ML estimates for materials that may not exist (not first-principles results)

[ML-DD-RSH-CAM] CdTe (space group F-43m), N on Te's site (remark: further charges may be stable): transition level above valence band (0/-1) = 0.12 eV
[ML-DFT-r2SCAN] Bi1 Sc6 Se4 (space group Cmcm, No. 63): predicted band gap = 0.00 eV